Estimates, from a fitted model

ML-estimated C11 [gigapascals]:
TeP: 58
Fe₂GeC₂: 342
CeC: 146
Fe₀.₁₄Co₀.₈₆: 247
ReAs: 343
Sr₂La₄Ti₄Nb₂O₂₁: 245
Y2.11Co10.89 (R-3m): 191
Rb₂HfI₆: 19.3
GeRh3: 324
C₃ZrO₈: 75
NdHS (P4/nmm): 155
Cd₃FeO₄: 200
AlVO₄: 253
NbTePd₂: 164
Co₀.₉₄Fe₀.₀₆Ni₃: 253
LiGe2Rh (Fm-3m): 159
SrBrCl: 62
CaZnC₂O₆: 207
Fe₀.₄₆Pd₆.₅₄: 232
CuMnAg: 120
Al₀.₆₈Ti₀.₁₂Co₆.₃₂W₀.₈₈: 284
Tc0.99B0.01: 469
TaP₅: 235
CaSiPt₂: 195
Hf₂Cd₂Si₃: 212
LiMnF₃: 132
La₄Si₃ (I-43d, No. 220): 95
CuCoAu: 211
NaCaPrO₃: 174
SeO: 24.7
Ca₃Zn₃H₃C₇O₂₁: 159
VCd: 175